ML estimates for possibly hypothetical materials (not calculations)

When an Au(001)/YPO4(100) stack is calculated with ML-r2SCAN+rVV10 (remark: this method failed a lab check), the work of separation is 0.65 J/m².
We ran ML-r2SCAN+rVV10 with HSE06 band edges on P63/mmc Dy(10-10) on I41/a BaWO4(001) (remark: this method failed a lab check; 4f levels left out) and found that its electron barrier is 0.85 eV.
When a neutral Y-site vacancy (V_Y) in hexagonal RhSi3Y2 in #191 (Y-rich) is calculated with ML-DFT-r2SCAN, the defect formation energy is 4.73 eV.
When the Mg–P antisite pair in monoclinic Mg5P8 in #12 (charge: 0) is calculated with ML-DFT-r2SCAN, the energy to exchange two nearby atoms is 2.90 eV.
When a Ru(0001)/YAlO3(001) stack is calculated with ML-r2SCAN+rVV10 with HSE06 band edges, the electron barrier is 3.54 eV.
We ran ML-DFT-r2SCAN on trigonal BaIr2MgRh2 in #164 and found that its bulk modulus is 122 GPa.
We ran ML-r2SCAN with HSE06 band edges on substitutional Hf on the Ta site (Hf_Ta) in rhombohedral F6LiTa in #148 (remark: further charges may be stable) and found that its transition level above valence band (0/-1) is 3.42 eV.
We ran ML-r2SCAN, quasi-harmonic to first order on tetragonal La3Se4 in #123 and found that its mean linear thermal expansion at 300 K by r2SCAN is 11.6 10⁻⁶/K.
When monoclinic Br6PtSr in #15 is calculated with ML-DFT-HSE06, the estimated band gap is 2.42 eV.
We ran ML-DFT-HSE06 on Rh3AlC2 in P63/mmc and found that its estimated band gap is 0.00 eV.
We ran ML-DFT-r2SCAN on the Pt–La antisite pair in triclinic La7Pt9RhSr7 in #1 (charge: 0) and found that its energy to exchange two nearby atoms is 3.48 eV.
We ran ML-DFT-r2SCAN on a (0001)-oriented hexagonal Co3ErGa2 surface in #191 and found that its surface energy is 1.79 J/m².